ML-r2SCAN gives CrAu8Ca2 (space group Immm, #71) a free-carrier plasma frequency of 3.96 eV.
ML-r2SCAN gives Mg4Co7Ge (space group P-6m2, #187) a free-carrier plasma frequency of 3.77 eV.
ML-r2SCAN gives La5MgIn6 (space group Immm, #71) a free-carrier plasma frequency of 2.69 eV.
ML-r2SCAN, from the Fermi surface predicts that Sr4CdCuPd (space group F-43m, #216) has a mean plasma frequency of 2.82 eV.
ML-r2SCAN gives Zr5Ti2Cu2Au4 (space group C2/m, #12) a free-carrier plasma frequency of 2.35 eV.
ML-r2SCAN gives Zr4NiBi2 (space group I4/mcm) a free-carrier plasma frequency of 2.03 eV.
ML-r2SCAN predicts that La2PtGe (space group P21/m, #11) has a free-carrier plasma frequency of 1.95 eV.
ML-r2SCAN predicts that BiInRuO6 (space group P-31c, #163) has a free-carrier plasma frequency of 1.48 eV.
ML-r2SCAN predicts that Y4AgAu5 (space group Pm-3m, #221) has a free-carrier plasma frequency of 5.29 eV.
ML-r2SCAN gives Ta3Ga2Si5AgPt2 (space group C2/m, #12) a free-carrier plasma frequency of 2.95 eV.
ML-r2SCAN predicts that Ca2TaZn2Ni (space group C2) has a free-carrier plasma frequency of 2.66 eV.
ML-r2SCAN gives SrPtGe2Si (space group R-3m, #166) a free-carrier plasma frequency of 4.57 eV.
ML-r2SCAN gives Au3OSi5 (space group C2/c, #15) a free-carrier plasma frequency of 3.61 eV.
ML-r2SCAN predicts that Hf4PdZn (space group I422, #97) has a free-carrier plasma frequency of 2.87 eV.
ML-r2SCAN gives ZrHf2Fe3 (space group P-3m1) a free-carrier plasma frequency of 3.62 eV.
ML-r2SCAN predicts that Mg6Ti8N7 (space group P-31m, #162) has a free-carrier plasma frequency of 2.86 eV.